Estimates, from a fitted model

Columns: ML-estimated polycrystalline shear modulus [GPa]; ML-estimated enthalpy of formation [eV/at.]; ML-estimated total thermal conductivity [W/m·K]
rubidium potassium thallium sulfide (Rb0.05KTl0.95S): 8.5, -0.84, 0.77
sodium europium fluoride (NaEu2F5): 28.1, -3.84, 2.1
Sr0.92Pd4Sb4.6Sn7.4: 30.8, -0.43, 10
Ga0.02Cu2Ge0.98Se3: 22.8, -0.30, 1.7
sodium indium tin oxide (Na1.06In0.96Sn0.94O4): 60, -1.97, 5.2
hafnium zirconium boride (Hf0.95Zr0.05B2): 251, -1.11, 110
arsenic monoxide (AsO): 11.2, -1.04, 3.7
tetragonal cobalt germanide (Co8Ge) (I4/mmm): 78, -0.07, 29
Cr2Ti2In: 64, -0.14, 7.9
KH3Ni: 29.8, -0.20, 24
vanadium zinc carbide (V2ZnC): 105, -0.42, 27
B6Sb: 153, -0.11, 48
intermetallic SrCd13: 23.5, -0.10, 32
hexagonal intermetallic CaCdNi4 (P6/mmm): 51, -0.19, 31
zirconium nitride (Zr2N): 85, -1.41, 28
AgSnSb2Pt2: 30.3, -0.39, 12
Ba3Ge2 (P-3m1): 15.3, -0.62, 0.79
Na2Zn2GeO5: 30.7, -1.96, 4.2
Li0.3Pd0.7: 42.2, -0.28, 64
Tm8Fe2Si6CSe: 64, -0.88, 1.7
B5.92Ce0.08O: 191, -0.80, 63
Gd3Al4: 43.5, -0.52, 9
barium palladium oxide (Ba4PdO6): 39.2, -2.38, 1.5
intermetallic Mn0.9Hf0.1: 80, -0.10, 6.7
zirconium titanium silicide (Zr0.97Ti0.03Si): 98, -0.99, 24
TlAlO3: 83, -2.08, 5.9
yttrium aluminum germanide (Y4AlGe4): 52, -0.90, 9
Rb2As3: 8.9, -0.47, 0.9
lanthanum indium carbide (La2InC): 31.8, -0.47, 3.9
Ti0.94Mo0.06: 40.6, -0.02, 14
CoH3Rb: 15.6, -0.18, 4.4
Sm6Mg5NiO15: 88, -3.32, 2.7